Surrogate-model predictions

zinc-blende GaP in F-43m, Zn substituting for Ga directly beside Cl on the P sublattice
functional: estimated HSE06
energy lowering upon pairing, Cl_P(0) + Zn_Ga(-1) → Cl_P–Zn_Ga(-1): 0.43 eV

SiGe, ordered as zinc blende (the real alloy is random), complex of the Ni_i defect and a single Au atom replacing Ge at nearest-neighbour separation
functional: surrogate HSE06
energy released by the reaction Au_Ge(0) + Ni_i(0) → Au_Ge–Ni_i(0): 0.74 eV

ZB InP, Nb at a site normally held by In immediately neighbouring the Zn-on-In substitution
functional: ML-predicted HSE06
fixed-charge binding energy (q = 0): 0.32 eV

monoclinic HfO2 in P21/c, substitutional nitrogen on the oxygen sublattice next to a vacancy on the oxygen site
functional: estimated HSE06
binding energy of the complex formed via N_O(-1) + v_O(+2) → N_O–v_O(+1): 0.85 eV